Machine-learning estimates, not calculations

Compound	Theory	Remark	Result
Pm-3m TiRe(110) on Fm-3m Cu(100)	estimated r²SCAN+rVV10	-	work per unit area to separate the interface into two free surfaces 4.47 J/m^2
Re(0001)/MgTiO3(0001) interface	estimated r²SCAN+rVV10	this method failed a lab check: a work of adhesion's change between two substrates	reversible work per unit area to separate the interface into two free surfaces 0.94 J/m^2
Pd13Te3(111) (Fd-3m)/TbHg(111) (Pm-3m) stack	estimated r²SCAN+rVV10	-	work per unit area to separate the interface into two free surfaces 3.75 J/m^2
P-6m2 WC(10-11) on R-3m LiRhO2(10-14)	estimated r²SCAN+rVV10	this method failed a lab check: work of separation	work per unit area to separate the interface into two free surfaces 3.35 J/m^2
F-43m CuI(110) on P-3m1 SrMg2Bi2(0001)	estimated r²SCAN+rVV10	-	work per unit area to separate the interface into two free surfaces 0.49 J/m^2
Cc Cu2GeSe3(010) on I-42d ZnSiAs2(110)	estimated r²SCAN+rVV10	-	work per unit area to separate the interface into two free surfaces 1.51 J/m^2
YB12(111) (Fm-3m)/Os(0001) (P6_3/mmc) stack	estimated r²SCAN+rVV10	-	work per unit area to separate the interface into two free surfaces 6.32 J/m^2
NiGe(101) (Pnma)/Bi3Se4(0001) (R-3m) stack	estimated r²SCAN+rVV10	-	work per unit area to separate the interface into two free surfaces 1.35 J/m^2